Estimates, from a fitted model

# ML-estimated elastic constant C33 [GPa]
Ca₂ZnF₆ (I4/mmm): 120
Mg₀.₉₉Mn₀.₀₁O₂H₂: 49
Cs₃As₅S₉: 31
Li₆Ca₃Mn₂O₁₀: 230
Mg₀.₀₃₃₆Al₀.₈₈₈Hf₀.₀₅₆Zn₀.₀₂₂₄N: 340
Mn₃As (P6₃/mmc): 170
ZrSi₂Os₂: 370
Ti₃ZnBi₂O₁₀: 170
Mn3Mg: 150
LaCoS₃: 140
SiSnO₄ (I4₁/amd): 400
GaAs₂PO₉: 100
Be2IrSe4: 140
P₄SrO₁₁: 90
ZrSiS₄: 100
Si2Rh: 270
NiB₂: 410
sodium hexafluorostannate (P4₂/mnm): 66
Ti0.85Al0.15O2: 340
Hf₃Tl₃PO₉: 150
LuCo₂B₂Mo: 350
SrH₂O₂: 36
KLiSeO₄: 56
AlIn₃As₄: 90